Output of a DFT surrogate for materials that may not exist (not first-principles results).

We ran ML-r2SCAN+rVV10 on P2Te3Se (space group C2/m) and found that its interband ε2 (0.5 eV) is 27.3. When CoFeSe3 (space group Pca21) is calculated with ML-r2SCAN+rVV10, the interband ε2 (0.5 eV) is 22.4. We ran ML-r2SCAN+rVV10 on RaHg3Bi4P4 (space group I4/mmm) and found that its interband ε2 (0.5 eV) is 24.6. We ran ML-r²SCAN on LuNb2Zn4Ge4 (space group P-3m1) and found that its interband ε2 (0.5 eV) is 33.5. We ran ML-r²SCAN on CaMnNiGe2 (space group I-4m2) and found that its interband ε2 (0.5 eV) is 27.4. When Re3ZrN3 (space group Cmcm) is calculated with ML-r²SCAN, the interband ε2 (0.5 eV) is 24.9. When Zr6Mg5Cd (space group Immm) is calculated with ML-r²SCAN, the interband ε2 (0.5 eV) is 59. We ran ML-r²SCAN on Na8AlZn3Cu7Ge2 (space group P3m1) and found that its interband ε2 (0.5 eV) is 71. We ran ML-r²SCAN on CaZr21Ti7Hg (space group R-3) and found that its interband ε2 (0.5 eV) is 104. We ran ML-r²SCAN on LaZn3Ni6Ir10Pd (space group Fm-3m) and found that its interband ε2 (0.5 eV) is 140. We ran ML-r²SCAN on Ca2PdPt3Zn4 (space group P6/mmm) and found that its interband ε2 (0.5 eV) is 68. When YCo3Ni2AsRh4 (space group P4mm) is calculated with ML-r²SCAN, the interband ε2 (0.5 eV) is 77. When ZrV2Ru3 (space group P4/mmm) is calculated with ML-r²SCAN, the interband ε2 (0.5 eV) is 74. We ran ML-r²SCAN on Ti2Ni3Ge (space group P63/mmc) and found that its interband ε2 (0.5 eV) is 77. When ScSi2Ga (space group Cmcm) is calculated with ML-r²SCAN, the interband ε2 (0.5 eV) is 54. When La3Nb3PdAu2 (space group P-62m) is calculated with ML-r²SCAN, the interband ε2 (0.5 eV) is 82. When Pt3Co2Ir7 (space group Cmmm) is calculated with ML-r²SCAN, the interband ε2 (0.5 eV) is 215. When La6Cr3Se3S2N5 (space group P-42m) is calculated with ML-r²SCAN, the interband ε2 (0.5 eV) is 4.08. When Sc3AgAl2 (space group P4/mmm) is calculated with ML-r²SCAN, the interband ε2 (0.5 eV) is 31.9. We ran ML-r²SCAN on Sr3CaAu (space group C2/m) and found that its interband ε2 (0.5 eV) is 70. When Nb2Cu3Ga3 (space group Pmmm) is calculated with ML-r²SCAN, the interband ε2 (0.5 eV) is 32.0. When BaSnAs (space group Pnma) is calculated with ML-r2SCAN+rVV10, the interband ε2 (0.5 eV) is 8.0. When NiZn2IrPt4 (space group R-3m) is calculated with ML-r²SCAN, the interband ε2 (0.5 eV) is 103. We ran ML-r²SCAN on RhPtSi2 (space group Pmc21) and found that its interband ε2 (0.5 eV) is 7.7.